Surrogate-model predictions for real and hypothetical materials:

Formula & Symmetry & Theory & Remark & Result \\
\hline
Ga$_{2}$TeS bilayer & - & ML-r2SCAN+rVV10 & this method failed a lab check & work of separation W$_{sep}$ 0.240 J m⁻² \\
orthorhombic CaMoO$_{4}$ (010) & Cmcm, #63 & ML-r2SCAN+rVV10 & - & IP 8.14 eV \\